Within ML-DFT-r2SCAN, glassy Si$_{0.52}$B$_{0.24}$Hf$_{0.15}$Li$_{0.09}$O$_{1.745}$ (remark: a learned potential made the glass) is found to have a static dielectric constant ε$_{0}$ of 5.5. Within ML-DFT-r2SCAN, glassy Bi$_{0.52}$Al$_{0.34}$Ba$_{0.14}$O$_{1.43}$ (remark: a learned potential made the glass) is found to have a static dielectric constant ε$_{0}$ of 16. Within ML-DFT-r2SCAN, glassy Y$_{0.35}$Mg$_{0.34}$Sc$_{0.31}$O$_{1.33}$ (remark: a learned potential made the glass) is found to have a static dielectric constant ε$_{0}$ of 17. amorphous Si59Hf22Al19 oxide was studied in ML-DFT-r2SCAN (remark: a learned potential made the glass), where its static dielectric constant ε$_{0}$ equals 6.5. Within ML-DFT-r2SCAN, glassy Zn$_{0.6}$W$_{0.23}$Ge$_{0.17}$O$_{1.63}$ (remark: a learned potential made the glass) is found to have a static dielectric constant ε$_{0}$ of 12. glassy Sn$_{0.54}$In$_{0.35}$Ge$_{0.07}$Al$_{0.04}$O$_{1.805}$ was studied in ML-DFT-r2SCAN (remark: a learned potential made the glass), where its static dielectric constant ε$_{0}$ equals 15. amorphous Si67Se33 was studied in ML-DFT-r2SCAN (remark: a learned potential made the glass), where its static dielectric constant ε$_{0}$ equals 10. Within ML-DFT-r2SCAN, glassy Ga$_{0.36}$Si$_{0.29}$Ta$_{0.28}$Ti$_{0.07}$O$_{1.96}$ (remark: a learned potential made the glass) is found to have a static dielectric constant ε$_{0}$ of 10. glassy Si$_{0.69}$Lu$_{0.26}$B$_{0.05}$O$_{x}$N$_{y}$ (N/(N+O) = 0.9) was studied in ML-DFT-r2SCAN (remark: a learned potential made the glass), where its static dielectric constant ε$_{0}$ equals 11. glassy Ca$_{16}$Te$_{84}$ was studied in ML-DFT-r2SCAN (remark: a learned potential made the glass), where its static dielectric constant ε$_{0}$ equals 32. glassy Si$_{0.59}$B$_{0.41}$O$_{x}$N$_{y}$ (N/(N+O) = 0.19) was studied in ML-DFT-r2SCAN (remark: a learned potential made the glass), where its static dielectric constant ε$_{0}$ equals 4.2. Within ML-DFT-r2SCAN, glassy B-H (40 at.% H, balance B, mass density 2.133 g cm⁻³) (remark: a learned potential made the glass) is found to have a static dielectric constant ε$_{0}$ of 10. glassy Si$_{0.83}$Y$_{0.17}$O$_{x}$N$_{y}$ (N/(N+O) = 0.22) was studied in ML-DFT-r2SCAN (remark: a learned potential made the glass), where its static dielectric constant ε$_{0}$ equals 7.1. amorphous Ge39Si31Sn18In12 oxide was studied in ML-DFT-r2SCAN (remark: a learned potential made the glass), where its static dielectric constant ε$_{0}$ equals 7.5. Within ML-DFT-r2SCAN, glassy Ga$_{19}$Sb$_{46}$Te$_{35}$ (remark: a learned potential made the glass) is found to have a static dielectric constant ε$_{0}$ of 33. Within ML-DFT-r2SCAN, glassy Al$_{0.39}$Nb$_{0.24}$Te$_{0.21}$Ba$_{0.16}$O$_{1.765}$ (remark: a learned potential made the glass) is found to have a static dielectric constant ε$_{0}$ of 13. glassy Bi$_{0.57}$Al$_{0.24}$Si$_{0.14}$Ta$_{0.05}$O$_{1.62}$ was studied in ML-DFT-r2SCAN (remark: a learned potential made the glass), where its static dielectric constant ε$_{0}$ equals 18. amorphous Sn51Si49 oxide was studied in ML-DFT-r2SCAN (remark: a learned potential made the glass), where its static dielectric constant ε$_{0}$ equals 8. Within ML-DFT-r2SCAN, glassy B–C–N–H (22 at.% B, 28 at.% C, 17 at.% N and 33 at.% H, mass density 1.959 g cm⁻³) (remark: a learned potential made the glass) is found to have a static dielectric constant ε$_{0}$ of 6.1. amorphous In64Hf23Zr13 oxide was studied in ML-DFT-r2SCAN (remark: a learned potential made the glass), where its static dielectric constant ε$_{0}$ equals 18. glassy Sc$_{0.43}$Hf$_{0.3}$Nb$_{0.27}$O$_{1.92}$ was studied in ML-DFT-r2SCAN (remark: a learned potential made the glass), where its static dielectric constant ε$_{0}$ equals 22. Within ML-DFT-r2SCAN, glassy Hf$_{0.53}$La$_{0.31}$Ti$_{0.16}$O$_{1.845}$ (remark: a learned potential made the glass) is found to have a static dielectric constant ε$_{0}$ of 22. Within ML-DFT-r2SCAN, amorphous As2Se98 (remark: a learned potential made the glass) is found to have a static dielectric constant ε$_{0}$ of 8. Within ML-DFT-r2SCAN, glassy Ni$_{45}$Si$_{55}$ (mass density 2.618 g cm⁻³) (remark: a learned potential made the glass) is found to have a static dielectric constant ε$_{0}$ of 17. Within ML-DFT-r2SCAN, glassy Zn$_{0.46}$In$_{0.43}$Sn$_{0.11}$O$_{1.325}$ (remark: a learned potential made the glass) is found to have a static dielectric constant ε$_{0}$ of 15. Within ML-DFT-r2SCAN, amorphous Nb40La36Cu14Hf10 oxide (remark: a learned potential made the glass) is found to have a static dielectric constant ε$_{0}$ of 23. Within ML-DFT-r2SCAN, amorphous B55W30Ti11Bi4 oxide (remark: a learned potential made the glass) is found to have a static dielectric constant ε$_{0}$ of 8. Within ML-DFT-r2SCAN, glassy Si$_{0.58}$Mg$_{0.27}$B$_{0.15}$O$_{x}$N$_{y}$ (N/(N+O) = 0.25) (remark: a learned potential made the glass) is found to have a static dielectric constant ε$_{0}$ of 6.5. Within ML-DFT-r2SCAN, glassy Si$_{0.63}$Sn$_{0.21}$Ba$_{0.16}$O$_{1.84}$ (remark: a learned potential made the glass) is found to have a static dielectric constant ε$_{0}$ of 7.4. Within ML-DFT-r2SCAN, amorphous Si90Mg10 oxynitride with 14% N (remark: a learned potential made the glass) is found to have a static dielectric constant ε$_{0}$ of 5.0. Within ML-DFT-r2SCAN, glassy B$_{0.91}$Si$_{0.09}$O$_{x}$N$_{y}$ (N/(N+O) = 0.42) (remark: a learned potential made the glass) is found to have a static dielectric constant ε$_{0}$ of 4.4. Within ML-DFT-r2SCAN, amorphous Al47N47Si6 oxynitride with 46% N (remark: a learned potential made the glass) is found to have a static dielectric constant ε$_{0}$ of 9.